Values estimated by a neural network for real and hypothetical materials (not first-principles results):

We ran ML-r2SCAN+D4 on orthorhombic Cd3Cs2S4 (space group No. 72) and found that its modulus of elasticity in shear is 13 GPa.
When monoclinic CuGeTe4 (space group No. 10) is calculated with ML-r2SCAN+rVV10, the modulus of elasticity in shear is 19 GPa.
When triclinic C12H9NO3S2 (space group No. 2) is calculated with ML-r2SCAN+rVV10, the modulus of elasticity in shear is 6 GPa.
When Al2Si7C7P2 (space group Fmmm) is calculated with ML-r2SCAN, the modulus of elasticity in shear is 153 GPa.
We ran ML-r2SCAN+rVV10 on cubic GaBa3Cl3 (space group No. 214) and found that its modulus of elasticity in shear is 12 GPa.
We ran ML-r2SCAN on cubic Fe22WP6 (space group No. 216) and found that its modulus of elasticity in shear is 74 GPa.
When monoclinic TcGa14MgN16 (space group No. 8) is calculated with ML-r2SCAN, the modulus of elasticity in shear is 100 GPa.
When orthorhombic Pd3TaNb4 (space group No. 24) is calculated with ML-r2SCAN, the modulus of elasticity in shear is 65 GPa.